Predictions of a model fitted to DFT for possibly hypothetical materials:

With ML-DFT (r2SCAN), we obtain for Co<sub>6</sub>In<sub>5</sub>Ge (Cmmm) a predicted band gap E<sub>g</sub> of 0.00 eV.
With ML-r2SCAN+rVV10, we obtain for Ca<sub>5</sub>MgTe<sub>6</sub> (C2/m) an electron effective mass m* of 0.38 m_0.
With ML-DFT (r2SCAN), we obtain for Y<sub>5</sub>Sn<sub>3</sub> (P4/nmm) an electrical resistivity at 300 K of 85 μΩ cm.
With ML-DFT (r2SCAN), we obtain for Ca<sub>3</sub>V/amorphous Al<sub>2</sub>O<sub>3</sub> (remark: a learned potential made the glass; this method failed a lab check) an effective workfunction Φ<sub>eff</sub> of 3.29 eV.